Machine-learning estimates for materials that may not exist (not first-principles results).

Calculations on the amorphous Al₀.₈Si₀.₂O₁.₆/Ge interface with ML-r2SCAN with hybrid band edges (remark: a learned potential made the glass; this method failed a lab check) yield an electron injection barrier of 3.21 eV.
Calculations on the amorphous Si₀.₈Al₀.₂O₁.₆₃N₀.₁₈/monolayer WS₂ interface with ML-r2SCAN with hybrid band edges (remark: a learned potential made the glass; this method failed a lab check) yield an electron injection barrier of 2.49 eV.
With ML-r2SCAN with hybrid band edges, we obtain for amorphous La0.9Al0.1O1.5 on InP (remark: a learned potential made the glass; this method failed a lab check) an electron injection barrier of 2.63 eV.
Calculations on the amorphous TiO₁.₄₅N₀.₃₆/Si interface with ML-r2SCAN with hybrid band edges (remark: a learned potential made the glass; this method failed a lab check) yield an electron injection barrier of -0.14 eV.
Calculations on the amorphous Ca₀.₈Mg₀.₂O/GaN interface with ML-r2SCAN with hybrid band edges (remark: a learned potential made the glass; this method failed a lab check) yield an electron injection barrier of 1.05 eV.
Calculations on the amorphous Hf₀.₉Lu₀.₁O₁.₉₅/Ge interface with ML-r2SCAN with hybrid band edges, after melting in r2SCAN (remark: this method failed a lab check) yield an electron injection barrier of 2.73 eV.
With ML-r2SCAN with hybrid band edges, we obtain for the amorphous Sr₀.₈Al₀.₂O₀.₈N₀.₂/GaN interface (remark: a learned potential made the glass; this method failed a lab check) an electron injection barrier of 0.62 eV.
Calculations on the amorphous Tm₀.₉La₀.₁O₁.₅/GaN interface with ML-r2SCAN with hybrid band edges (remark: a learned potential made the glass; this method failed a lab check; 4f levels left out) yield an electron injection barrier of 1.44 eV.
Calculations on the amorphous Ga₀.₉Sc₀.₁O₁.₅/GaN interface with ML-r2SCAN with hybrid band edges (remark: a learned potential made the glass; this method failed a lab check) yield an electron injection barrier of 0.52 eV.
Calculations on the amorphous Nb₀.₆Y₀.₄O₂.₁/InAlAs₂ interface with ML-r2SCAN with hybrid band edges (remark: a learned potential made the glass; this method failed a lab check) yield an electron injection barrier of 0.77 eV.
With ML-r2SCAN with hybrid band edges, we obtain for the amorphous In₂Si₂O₇/4H-SiC interface (remark: a learned potential made the glass; this method failed a lab check) an electron injection barrier of -0.76 eV.
Calculations on the amorphous BScO₃/monolayer MoS₂ interface with ML-r2SCAN with hybrid band edges (remark: a learned potential made the glass; this method failed a lab check) yield an electron injection barrier of 2.79 eV.